Estimated by a model fitted to DFT

| crystal | case | method | E_bind (Mo_Y••• + N_O•• ⇌ (Mo_Y-N_O)•••••, energy released on pairing) [eV] |
|---|---|---|---|
| C-type yttrium oxide | molybdenum-on-yttrium substitution adjacent to a nitrogen-on-oxygen substitution | ML-estimated HSE | -0.95 |